Neural-network predictions for known or invented materials (not first-principles results):

| crystal | space group | theory | remark | result |
|---|---|---|---|---|
| Cs2SrCeSe4 | P2/m | ML-DFT-HSE06 | - | estimated energy band gap 1.7 eV |
| 1L phosphorene on a Tl(0001) electrode | - | ML-r2SCAN+rVV10 | - | energy per unit area to separate the interface into unrelaxed slabs 0.5 J/m^2 |
| Fm-3m CaF2(111) on R-3m RbHoS2(11-20) | - | ML-r2SCAN+rVV10 with HSE06 band edges | 4f levels left out | valence band offset ΔEv (positive if lower in RbHoS2) -4.6 eV |
| non-crystalline Sn-In-Zn-Si-O (cation ratio Sn:In:Zn:Si = 31:30:23:16) | - | ML-DFT-r2SCAN | a learned potential made the glass | static dielectric constant ε0 13 |